Machine-learning estimates, not calculations

Compound, Functional, Remark, Interfacial work of separation [J m⁻²]
K(110) on Mo2C(110) (ζ-Fe2N structure), surrogate r2SCAN+rVV10, "this method has passed no lab check, and failed one on pairs that react", 1.1
CrB(010) (Cmcm) with a VTc(110) (Pm-3m) overlayer, surrogate r2SCAN+rVV10, -, 5.7
LaMg(111) (Pm-3m) with a Ti(10-10) (P63/mmc) overlayer, surrogate r2SCAN+rVV10, -, 2.7
Cu2CdSnTe4(101) (I-42m) with an ErSb(100) (Fm-3m) overlayer, surrogate r2SCAN+rVV10, this method failed a lab check: work of separation, 0.7
Os(0001) coating on B-terminated aluminium diboride-type ZrB2(0001), surrogate r2SCAN+rVV10, "this method has passed no lab check, and failed one on pairs that react", 5.4
Pd(111) coating on Ti-terminated Mn5Si3-type Ti5Si3(10−11), surrogate r2SCAN+rVV10, "this method has passed no lab check, and failed one on pairs that react", 4.6
Bi2O2Se(101) (I4/mmm) with a MoP(10-10) (P-6m2) overlayer, surrogate r2SCAN+rVV10, this method failed a lab check: work of separation, 0.9
CaWO4(101) (I41/a) with an Al(110) (Fm-3m) overlayer, surrogate r2SCAN+rVV10, this method failed a lab check: work of separation, 0.6
AgScSe2(10-10) (P-3m1) with a WSe2(0001) (P63/mmc) overlayer, surrogate r2SCAN+rVV10, -, 0.3
Fm-3m GdSb(100) on I-4 Ni3P(100), surrogate r2SCAN+rVV10, -, 2.3
InOF(101) (Fddd) with a CaSe(100) (Fm-3m) overlayer, surrogate r2SCAN+rVV10, -, 0.7
NiBr2(0001) (R-3m) with a K(100) (Im-3m) overlayer, surrogate r2SCAN+rVV10, this method failed a lab check: work of separation, 0.4
P63/mmc Pt2B(0001) on P-6m2 WN(10-12), surrogate r2SCAN+rVV10, -, 4.4
P4/mmm NbRu(101) on P6/mmm ScB2(11-20), surrogate r2SCAN+rVV10, -, 4.4
P6/mmm YbSi2(11-20) on I-42d CuInSe2(110), surrogate r2SCAN+rVV10, this method failed a lab check: work of separation, 0.8
FeNi(100) (P4/mmm) with a NbGe2(10-11) (P6222) overlayer, surrogate r2SCAN+rVV10, -, 3.5
Cd(0001) coating on ζ-Fe2N-type V2C(110), surrogate r2SCAN+rVV10, "this method has passed no lab check, and failed one on pairs that react", 2.3
PdP2O6(210) (Pmna) with a Ru2Si(100) (Pnma) overlayer, surrogate r2SCAN+rVV10, this method failed a lab check: work of separation, 2.2
RuSi(110) (P213) with a V3Sn(110) (Pm-3n) overlayer, surrogate r2SCAN+rVV10, this method failed a lab check: work of separation, 5.6
KLaTe2(11-20) (R-3m) with a DyH2(111) (Fm-3m) overlayer, surrogate r2SCAN+rVV10, this method failed a lab check: work of separation, 0.8
WSe2(0001) (P63/mmc) with a SrNb2O6(101) (P21/c) overlayer, surrogate r2SCAN+rVV10, -, 0.3
F-43m ZnTe(110) on Fddd Sc2S3(001), surrogate r2SCAN+rVV10, -, 0.3
WO3(001) (P4/nmm) with a TmOI(001) (P4/nmm) overlayer, surrogate r2SCAN+rVV10, -, 0.2
MoS2(0001) (R3m) with an Ag(100) (Fm-3m) overlayer, surrogate r2SCAN+rVV10, this method failed a lab check: work of separation, 0.8
GeTe(100) (Fm-3m) with an OsSi(100) (P213) overlayer, surrogate r2SCAN+rVV10, -, 2.2
Si2N2O(110) (Cmc21) with a LuRh2(110) (Fd-3m) overlayer, surrogate r2SCAN+rVV10, this method failed a lab check: work of separation, 2.5
Cu3TaS4(100) (P-43m) with a MgIn2S4(100) (Fd-3m) overlayer, surrogate r2SCAN+rVV10, -, 0.6
Sr(001) coating on SnO2-terminated cubic perovskite-type BaSnO3(001), surrogate r2SCAN+rVV10, this method failed a lab check: a work of adhesion's change between two substrates, 2.7
LaRh2(111) (Fd-3m) with a TmTl(111) (Pm-3m) overlayer, surrogate r2SCAN+rVV10, -, 3
ScPdSb(100) (F-43m) with a NbRu(110) (P4/mmm) overlayer, surrogate r2SCAN+rVV10, this method failed a lab check: work of separation, 2.7
Pmn21 WTe2(001) on P6/mmm LaCu2(10-11), surrogate r2SCAN+rVV10, -, 1.1
Na(110) (Im-3m) with a CrB4(001) (Pnnm) overlayer, surrogate r2SCAN+rVV10, -, 1.6